Machine-learning estimates, not calculations

compound, space group, system, theory, remark, result
zinc-blende boron arsenide, -, arsenic vacancy complexed with a nitrogen substitutional on arsenic (V_As–N_As), ML-HSE06 hybrid DFT, -, "complex binding energy (neutral defects, energy cost of separating the pair) 0.63 eV"
monoclinic zirconia, -, lithium substitutional on zirconium complexed with an arsenic substitutional on oxygen (Li_Zr–As_O), surrogate HSE06 hybrid DFT, shallow levels aren't counted, (0/2+) charge transition level above the VBM 2.42 eV
alpha-quartz silica, -, carbon substitutional on oxygen complexed with a silver substitutional on silicon (C_O–Ag_Si), ML-HSE06 hybrid DFT, shallow levels aren't counted, (+/2+) charge transition level above the VBM 1.98 eV
HfZrO4, Pc, "La on Zr's site next to Na on Hf's site, an ordered alloy", ML-HSE06 hybrid DFT, shallow levels aren't counted, (-/0) charge transition level below the CBM 4.52 eV
bixbyite scandium oxide, -, arsenic substitutional on scandium complexed with an aluminum substitutional on scandium (As_Sc–Al_Sc), ML-predicted HSE06 hybrid DFT, shallow levels aren't counted, (2-/0) charge transition level above the VBM 4.48 eV
IGZO (InGaZnO4), "P2/m, No. 10", "manganese interstitial complexed with a lithium substitutional on zinc (Mn_i–Li_Zn), an ordered alloy", estimated HSE06 hybrid DFT, -, "complex binding energy (Li_Zn^{0} + Mn_i^{3+} ⇌ (Li_Zn-Mn_i)^{3+}, energy cost of separating the pair) 2.05 eV"
4H-silicon carbide, -, hydrogen substitutional on silicon complexed with a beryllium substitutional on silicon (H_Si–Be_Si), ML-HSE06 hybrid DFT, -, "complex binding energy (EF = Ev + Eg/2, energy cost of separating the pair) -0.13 eV"
wurtzite GaN, P63mc, Cu on Ga's site next to interstitial Ga, estimated HSE06 hybrid DFT, -, "complex binding energy (neutral defects, energy cost of separating the pair) 6.64 eV"
beta-Ga2O3, C2/m, Ti on Ga's site next to interstitial Fe, ML-estimated HSE06 hybrid DFT, -, "complex binding energy (Ti_Ga^{+} + Fe_i^{2+} ⇌ (Ti_Ga-Fe_i)^{3+}, energy cost of separating the pair) -0.8 eV"
diamond-cubic germanium, "Fd-3m, No. 227", nitrogen interstitial complexed with substitutional sulfur (N_i–S_Ge), surrogate HSE06 hybrid DFT, -, "complex binding energy (neutral defects, energy cost of separating the pair) 1.42 eV"
zinc-blende boron nitride, -, "V_B-mediated La_B diffusion, 3- charge state", ML-r2SCAN meta-GGA, -, migration barrier 3.89 eV
cubic Y2O3, Ia-3, Al on Y's site next to Sn on Y's site, ML-estimated HSE06 hybrid DFT, -, "complex binding energy (neutral defects, energy cost of separating the pair) 0.38 eV"
cubic zinc telluride, -, titanium substitutional on zinc complexed with a phosphorus substitutional on tellurium (Ti_Zn–P_Te), ML-estimated HSE06 hybrid DFT, -, "complex binding energy (P_Te^{-} + Ti_Zn^{+} ⇌ (P_Te-Ti_Zn)^{0}, energy cost of separating the pair) 0.56 eV"
silicon-I, -, sodium interstitial complexed with a hydrogen interstitial (Na_i–H_i), ML-HSE06 hybrid DFT, shallow levels aren't counted, (0/2+) charge transition level above the VBM 0.14 eV
monoclinic HfO2, P21/c, Ba on Hf's site next to interstitial N, estimated HSE06 hybrid DFT, shallow levels aren't counted, (+/3+) charge transition level below the CBM 4.84 eV
rhombohedral lanthanum aluminate, -, lithium substitutional on lanthanum complexed with a carbon substitutional on aluminum (Li_La–C_Al), ML-predicted HSE06 hybrid DFT, -, "complex binding energy (C_Al^{2+} + Li_La^{+} ⇌ (C_Al-Li_La)^{3+}, energy cost of separating the pair) 1.04 eV"
wurtzite aluminum nitride, -, hydrogen interstitial complexed with a manganese substitutional on aluminum (H_i–Mn_Al), ML-HSE06 hybrid DFT, shallow levels aren't counted, (0/+) charge transition level above the VBM 1.53 eV
alpha-beryllium oxide, -, hydrogen interstitial complexed with a chromium interstitial (H_i–Cr_i), ML-HSE06 hybrid DFT, shallow levels aren't counted, (-/0) charge transition level above the VBM 7.14 eV
fluorite-type calcium fluoride, -, "V_Ca-mediated Hf_Ca diffusion, 2- charge state", ML-predicted HSE06 hybrid DFT, -, migration barrier 2.4 eV
zinc-blende gallium arsenide, -, gallium-on-arsenic antisite defect complexed with an aluminum substitutional on gallium (Ga_As–Al_Ga), estimated HSE06 hybrid DFT, -, "complex binding energy (Al_Ga^{0} + Ga_As^{+} ⇌ (Al_Ga-Ga_As)^{+}, energy cost of separating the pair) 0.18 eV"
zinc-blende Si0.5Ge0.5, -, "antimony substitutional on silicon complexed with a niobium substitutional on silicon (Sb_Si–Nb_Si), an ordered alloy", ML-estimated HSE06 hybrid DFT, -, "complex binding energy (Nb_Si^{0} + Sb_Si^{+} ⇌ (Nb_Si-Sb_Si)^{+}, energy cost of separating the pair) 0.06 eV"
alpha-quartz GeO2, P3121, Mn on Ge's site next to interstitial H, ML-HSE06 hybrid DFT, -, "complex binding energy (neutral defects, energy cost of separating the pair) 2.85 eV"
corundum (alumina), -, indium substitutional on aluminum complexed with a carbon substitutional on oxygen (In_Al–C_O), estimated HSE06 hybrid DFT, -, "complex binding energy (C_O^{-} + In_Al^{0} ⇌ (C_O-In_Al)^{-}, energy cost of separating the pair) 0.5 eV"
beta-silicon nitride, -, zinc substitutional on silicon complexed with an oxygen substitutional on nitrogen (Zn_Si–O_N), ML-HSE06 hybrid DFT, -, "complex binding energy (O_N^{-} + Zn_Si^{2-} ⇌ (O_N-Zn_Si)^{3-}, energy cost of separating the pair) -0.65 eV"
TiO2, P42/mnm, "Te migration by the interstitial mechanism, rutile, charge +2", estimated r2SCAN meta-GGA, -, migration barrier 1.32 eV
2H-WS2, P63/mmc, Si on W's site next to a vacancy of W, ML-estimated HSE06 hybrid DFT, -, "complex binding energy (Si_W^{2-} + V_W^{-} ⇌ (Si_W-V_W)^{3-}, energy cost of separating the pair) 0.03 eV"
AlAs, F-43m, "Sb migration by the interstitial mechanism, zinc-blende, charge +1", estimated r2SCAN meta-GGA, -, migration barrier 0.87 eV
bixbyite In2O3, Ia-3, As on O's site next to a vacancy of In, ML-estimated HSE06 hybrid DFT, -, "complex binding energy (As_O^{0} + V_In^{0} ⇌ (As_O-V_In)^{0}, energy cost of separating the pair) 5.3 eV"
zinc-blende indium phosphide, "F-43m, No. 216", hydrogen interstitial complexed with a chlorine interstitial (H_i–Cl_i), ML-predicted HSE06 hybrid DFT, -, "complex binding energy (Cl_i^{+} + H_i^{+} ⇌ (Cl_i-H_i)^{2+}, energy cost of separating the pair) 0.05 eV"
zinc-blende cadmium telluride, -, "palladium interstitial migration, 1+ charge state", ML-predicted HSE06 hybrid DFT, -, migration barrier 0.34 eV
tetragonal rutile tin dioxide, -, tin-on-oxygen antisite defect complexed with a lanthanum substitutional on tin (Sn_O–La_Sn), ML-predicted HSE06 hybrid DFT, -, "complex binding energy (La_Sn^{-} + Sn_O^{+} ⇌ (La_Sn-Sn_O)^{0}, energy cost of separating the pair) 1.32 eV"
molybdenite (molybdenum disulfide), "P63/mmc, No. 194", iron interstitial complexed with a sodium substitutional on molybdenum (Fe_i–Na_Mo), ML-estimated HSE06 hybrid DFT, shallow levels aren't counted, (0/+) charge transition level above the VBM 0.14 eV